Machine-learning estimates, not calculations

formula  symmetry  case  theory  result
TiO2  P42/mnm  Cu interstitial with charge +3, rutile  ML-r2SCAN  energy barrier for diffusion (excluding formation) 0.47 eV
Cu2O  Pn-3m  silicon migration by the interstitial mechanism, cuprite, charge +4  surrogate HSE06  energy barrier for diffusion (excluding formation) 1.02 eV
AlAs  F-43m  P interstitial carrying total charge -1, zinc-blende  estimated r2SCAN  hopping barrier for long-range diffusion 1.01 eV
HfO2  -  vacancy-mediated Re_Hf (V_Hf partner) [-1], polar orthorhombic  ML-predicted r2SCAN  long-range migration barrier 3.02 eV
YF3  -  Sr atom at an interstitial site with charge +2, orthorhombic  ML-HSE06  migration enthalpy 1.6 eV
ordered zinc-blende SiGe  F-43m  vanadium interstitial migration, -1 charge state  estimated HSE06  migration barrier 1.37 eV
diamond-cubic Si  Fd-3m, #227  vacancy-mediated vanadium diffusion on the silicon sublattice, -1 charge state  surrogate HSE06 hybrid DFT  migration barrier 1.86 eV
GeO2  -  Fe on the Ge site paired with a Ge vacancy carrying total charge 0, rutile  surrogate HSE06  migration barrier 2.95 eV
SiC  F-43m  interstitial W diffusion, 3C, charge 0  ML-r2SCAN  migration enthalpy 2.21 eV
orthorhombic Si2N2O  -  Cr in interstitial configuration carrying total charge 0  ML-r2SCAN  kinetic barrier to long-range diffusion 0.46 eV
zinc-blende ZnSe  -  vacancy-assisted Si on Zn sites (with V_Zn) in charge state 0  ML-estimated HSE06  migration barrier 2.01 eV
InGaAs2  P-4m2  interstitial tungsten diffusion, ordered zinc-blende, charge 0  surrogate r2SCAN  migration barrier 0.85 eV
Y3Al5O12  Ia-3d  diffusing Cr interstitials, q = 0, garnet  surrogate HSE06  migration barrier 0.7 eV
ZrO2  -  C(O) diffusing via V(O) [+2], monoclinic  estimated HSE06  kinetic barrier to long-range diffusion 2.19 eV
GaSb  F-43m  Pd migration by the interstitial mechanism, zinc-blende, charge 0  ML-predicted r2SCAN  migration energy 0.33 eV
LiTaO3  -  diffusing Si interstitials in the +2 charge state, rhombohedral  ML-estimated HSE06  diffusion barrier 1.62 eV
crystalline InGaZnO4, with Ga and Zn ordered in rows  -  Co in interstitial configuration in the +1 charge state  ML-predicted r2SCAN  migration barrier 0.5 eV
α-Al2O3  -  0 state of As_i  estimated HSE06  kinetic barrier to long-range diffusion 1.58 eV
Ga2O3  C2/m  Ar migration by the interstitial mechanism, β-phase, charge +2  surrogate r2SCAN  migration barrier 0.82 eV
Ge  -  Sb_i with charge +3, diamond-cubic  ML-estimated r2SCAN  migration enthalpy 1.42 eV
Y2O3  -  interstitial Mn atom, q = 0, bixbyite  ML-estimated HSE06  hopping barrier for long-range diffusion 0.76 eV
CaF2  -  N_F-V_F pair, q = +1, fluorite-type  ML-estimated r2SCAN  migration barrier 1.17 eV
ZnTe  F-43m  N interstitial with charge +1, zinc-blende  surrogate r2SCAN  activation energy for migration 0.78 eV
bulk hexagonal BN  -  N-site I with an adjacent N vacancy with charge +1  estimated HSE06  hopping barrier for long-range diffusion 5.83 eV